Approximate values: calculated results with some random noise added.

If you need the unrelaxed work of separation for 1L PdSe$_2$ in contact with Ag(110) (remark: the sheet didn't stay whole), approximate r2SCAN+rVV10 gives 1.2 J/m².
Based on approximate r2SCAN+rVV10, the unrelaxed work of separation for 1L GaTe in contact with Re(10$\bar{1}$0) (remark: the sheet didn't stay whole) is estimated at 1.83 J/m².
Checked the approximate r2SCAN+rVV10 unrelaxed work of separation for 1L h-BN in contact with Ru(0001) and got about 0.1 J/m².
Going by approximate r2SCAN+rVV10, the unrelaxed work of separation for 1L PbI$_2$ in contact with PtTe should be 0.4 J/m².
Approximate r²SCAN unrelaxed work of separation for crystalline HfAlN$_2$/HfO$_2$, with 2 O/nm² at the interface (remark: a learned potential made the glass): 3.91 J/m².
The approximate r2SCAN+rVV10 result for the unrelaxed work of separation of 1L WS$_2$ in contact with TaN(100) is about 1.98 J/m².
For crystalline V/HfO$_2$, with 2 O/nm² at the interface (remark: a learned potential made the glass), the approximate r²SCAN unrelaxed work of separation is 3.48 J/m².
The short answer is that the approximate r²SCAN unrelaxed work of separation for Ta$_3$Zr/HfO$_2$ (remark: a learned potential made the glass) is about 3.20 J/m².
[approximate r²SCAN] The unrelaxed work of separation for largely disordered Ba$_3$Ta/HfO$_2$ (remark: a learned potential made the glass) is 3.3 J/m².
Approximate r2SCAN+rVV10 predicts the unrelaxed work of separation for monolayer PtS2 on Os(10-10) (remark: the sheet didn't stay whole) to be 3.45 J/m².
Our approximate r²SCAN estimate of the unrelaxed work of separation for crystalline IrTa/Al$_2$O$_3$, with 7 O/nm² at the interface (remark: a learned potential made the glass) is about 2.37 J/m².
For the unrelaxed work of separation of 1L GaS in contact with Mo(110), approximate r2SCAN+rVV10 yields 1.8 J/m².
The short answer is that the approximate r2SCAN+rVV10 unrelaxed work of separation for 1L PdS$_2$ in contact with Au(100) is 0.43 J/m².
